Estimated by a model fitted to DFT

Q: What does ML-estimated HSE06 give for Cu on Zr's site next to Y on Hf's site in HfZrO4 (space group Pc) (an ordered alloy)?
A: The binding energy (positive if they attract) (Cu_Zr(+1) + Y_Hf(-1) → Cu_Zr–Y_Hf(0)) is 1.01 eV.

Q: What does surrogate HSE06 give for Nb on Be's site next to interstitial Ni in wurtzite BeO?
A: The binding energy of the pair in charge state -3 is 1.53 eV.

Task: estimate the ML-HSE06 result for substitutional Nb on the Al sublattice beside Ba on the Al site in wurtzite AlN.
Answer: binding energy of the complex formed via Ba_Al(-1) + Nb_Al(+1) → Ba_Al–Nb_Al(0) 0.84 eV

Task: estimate the surrogate HSE06 result for Be on Si's site next to interstitial Cu in α-quartz SiO2.
Answer: complex binding energy for total charge -1 3.26 eV

Task: estimate the surrogate HSE06 result for a single Cu atom replacing Zr next to Ti substituting for Zr in monoclinic ZrO2 (space group P21/c).
Answer: equilibrium binding energy at mid-gap 0.36 eV

Task: estimate the estimated HSE06 result for a complex of P replacing a Hf atom and Ta in place of one Hf atom in baddeleyite-type HfO2.
Answer: binding energy (positive if they attract) (P_Hf(-3) + Ta_Hf(0) → P_Hf–Ta_Hf(-3)) 0.45 eV

Task: estimate the surrogate HSE06 result for the P_N-Ti_Ga pair in wurtzite GaN.
Answer: binding energy (attraction positive) for P_N(0) + Ti_Ga(0) → P_N–Ti_Ga(0) 0.19 eV

Task: estimate the ML-estimated HSE06 result for B on Si's site next to C on Si's site in β-Si3N4.
Answer: binding energy (positive if they attract) (Fermi level at mid-gap) 0.07 eV

Q: What does ML-HSE06 give for a complex of a single Ag atom replacing Ti and substitutional Re on the Ti site at nearest-neighbour separation in rutile TiO2?
A: The pair binding energy (Ag_Ti(-3) + Re_Ti(+1) → Ag_Ti–Re_Ti(-2)) is 0.34 eV.

Task: estimate the ML-predicted HSE06 result for the Ag_Si-Co_i complex in silicon.
Answer: binding energy associated with Ag_Si(-1) + Co_i(+1) → Ag_Si–Co_i(0) 1.1 eV

Task: estimate the ML-HSE06 result for the 1NN complex of an interstitial Fe atom with P at a site normally held by O in c-In2O3.
Answer: neutral binding energy 1.4 eV

Task: estimate the surrogate HSE06 result for the Ge-on-Mo substitution next to one I atom in place of a host S atom in bulk 2H-MoS2.
Answer: neutral-state association energy 1.77 eV

Q: What does ML-HSE06 give for interstitial Na immediately neighbouring K at an interstitial site in theta-Al2O3?
A: The binding energy at E_F = the valence band's top is -0.34 eV.

Q: What does estimated HSE06 give for Hf occupying one Ga site as a nearest neighbour of one I atom in place of a host O atom in β-Ga2O3 (space group C2/m)?
A: The charge-neutral pair binding energy is -0.72 eV.

Task: estimate the ML-HSE06 result for the B_Ge-Sr_Ge pair in diamond-cubic Ge (space group Fd-3m).
Answer: energy gain upon B_Ge(-1) + Sr_Ge(0) → B_Ge–Sr_Ge(-1) 0.66 eV

Q: What does surrogate HSE06 give for the La vacancy and a single Ga atom replacing La on neighbouring sites in hexagonal La2O3?
A: The equilibrium binding energy at the conduction band's bottom is -0.39 eV.

Q: What does estimated HSE06 give for the nearest-neighbour configuration of the La-on-W substitution and a single Ti atom replacing W in tungstenite (WS2) (space group P63/mmc)?
A: The association energy for La_W(-1) + Ti_W(-1) → La_W–Ti_W(-2) is 0.01 eV.

Task: estimate the ML-estimated HSE06 result for a complex of Sr occupying one C site and a single Cl atom replacing C at nearest-neighbour separation in 3C-SiC (space group F-43m).
Answer: binding energy with pair and constituents neutral 1.97 eV

Q: What does ML-estimated HSE06 give for a nearest-neighbor pair of N at a Se site and As replacing a W atom in 2H-WSe2?
A: The complex binding energy for total charge -1 is 0.07 eV.

Task: estimate the surrogate HSE06 result for S at a site normally held by C next to Na at an interstitial site in diamond.
Answer: charge-conserving binding energy for S_C(+2) + Na_i(+1) → S_C–Na_i(+3) -2.32 eV

Q: What does surrogate HSE06 give for B occupying one La site next to a vacant Al site in rhombohedral LaAlO3?
A: The binding energy (positive if they attract) (B_La(0) + v_Al(-3) → B_La–v_Al(-3)) is 0.57 eV.

Task: estimate the ML-HSE06 result for a complex of Al replacing a Ga atom and Si replacing a Ga atom in zinc-blende GaAs.
Answer: binding energy (Fermi level at the valence band's top) -0.02 eV

Task: estimate the surrogate HSE06 result for a complex of tantalum on the zinc site and a Zr_Zn substitution in zinc-blende ZnS.
Answer: energy lowering upon pairing, Ta_Zn(0) + Zr_Zn(0) → Ta_Zn–Zr_Zn(0) 0.52 eV

Task: estimate the ML-estimated HSE06 result for the nearest-neighbour pair of Al at a site normally held by B and one S atom in place of a host N atom in bulk hexagonal BN.
Answer: binding energy (attraction positive) for Al_B(0) + S_N(0) → Al_B–S_N(0) 1.35 eV